Neural-network predictions for real and hypothetical materials

When a film of HoMg(100) on Sn(100) is calculated with ML-r2SCAN+rVV10 (remark: this method failed a lab check), the work of separation is 2.6 J/m².
We ran ML-r2SCAN with HSE06 band edges on a Ta3Au contact on GaN(10-10) (remark: this method failed a lab check) and found that its electron barrier is 0.7 eV.